Neural-network predictions for materials that may not exist (not simulated directly)

1. ruthenium containing dissolved mercury at 450 kelvin: ML-DFT (r2SCAN) intergranular segregation free energy -0.92 eV
2. CaHfNi2Sb2(110) surface [I-42d, #122]: ML-RPBE ΔE_H (RPBE) -0.72 eV
3. melt-quenched amorphous Co60Al40: ML-DFT (r2SCAN) (remark: a learned potential made the glass) density (d) 6.35 g/cm³
4. Sc2MgSb3(111) surface [P4/mmm, #123]: ML-DFT (r2SCAN) work function 4.36 eV
5. Pm-3m SrMg(111) on R-3m B6O(0001), fit 3: ML-r2SCAN+rVV10 with HSE06 band edges (remark: this method failed a lab check) electron barrier height 0.04 eV
6. Mg4InPSe4 [P3m1]: ML-r2SCAN+rVV10 bulk elastic modulus 53 GPa
7. BaSn2S3 [P21/m, #11], C at an interstitial site (C_i): an ML model of the study of a defect (r2SCAN+rVV10, against HSE06's band edges) (remark: further charges may be stable) E_f(defect) at EF = (EV + EC)/2 for the most favorable chemical potentials 3.57 eV
8. GaBiBTe(110) surface [C2, #5]: ML-r2SCAN+rVV10 surface energy γ 0.49 J m⁻²